These calculated values have been blurred a little, so none is exact.

The short answer is that the approximate r²SCAN energy barrier for three-dimensional migration for Cr hopping between interstitial positions in fluorite-type CaF₂ (3+ charge state, unpaired electrons: 3) is 2.2 eV.
The [0 0 1] migration barrier that approximate HSE assigns to vacancy-assisted diffusion of substitutional Zr on Hf sites in monoclinic HfO₂ (4- charge state) is about 3.05 eV.
The approximate r²SCAN value of the energy barrier for three-dimensional migration for F migration by the vacancy mechanism in TiO2 (I41/amd, anatase, on O's site, paired with a vacancy of O, charge +3) (remark: The guest and the vacancy have formal charges of one sign, so they may repel, and be kept together only by the definition; The lowest form's or the saddle's largest moves, in the smaller cell and then in HSE06, add up to over 0.8 Å, so HSE06's value is less sure) is about 1.98 eV.
With exchange and correlation described by approximate HSE, the migration barrier within the (0 0 1) plane for vacancy-assisted diffusion of substitutional Sn on Y sites in rhombohedral YOF (2- charge state) is about 2.62 eV.
If approximate r²SCAN is used for Fe migration by the interstitial mechanism in Ge (Fd-3m, diamond-cubic, charge +1, unpaired electrons: 3) (remark: The search reached its limit of time before it had tried every likely hop, so a lower path is likelier than usual), the resulting energy barrier for three-dimensional migration is about 0.07 eV.
For the energy barrier for three-dimensional migration for vacancy-assisted diffusion of substitutional In on Si sites in diamond-cubic Si (1- charge state) (remark: In r2SCAN, at the lowest form, the triplet lies only +0.02 eV from the closed shell before it relaxes, and it has a path only in the smaller cell), the approximate r²SCAN value is 2.1 eV.
For vacancy-assisted diffusion of substitutional P on Ge sites in diamond-cubic Ge (2- charge state, unpaired electrons: 1) (remark: At the lowest form or the saddle a carrier is only weakly bound, and spreads over much of the supercell), the energy barrier for three-dimensional migration at the approximate r²SCAN level of theory is 0.9 eV.
In the approximate HSE description of Ru hopping between interstitial positions in 4H-SiC (neutral charge state), the migration barrier within the (0 0 1) plane is 2.24 eV.
